| formula | space group | method | largest clamped film e31f [C/m²] |
|---|---|---|---|
| Mg2Cd3S5 | I-4m2 | ML-r2SCAN+rVV10 and r2SCAN | 0.36 |
| Sr₂CoAsS₅ | Cmc2₁, orthorhombic | ML-r2SCAN and PBEsol+U | 0.6 |